Surrogate-model predictions

Task: estimate the ML-predicted r2SCAN result for migration of the vanadium interstitial in C1 Si1 in P6_3mc, No. 186 (4H, charge state +2).
Answer: migration barrier 3.16 eV